{"formula": "GaSb₀.₉₃₇₅As₀.₀₆₂₅/Al₀.₉₃₇₅Ga₀.₀₆₂₅P₀.₅Sb₀.₅ interface on a (110) AlSb substrate", "xc": "ML-HSE06 with spin–orbit coupling", "remark": "this method failed a lab check", "CBM of the second layer relative to the first layer [eV]": 0.02}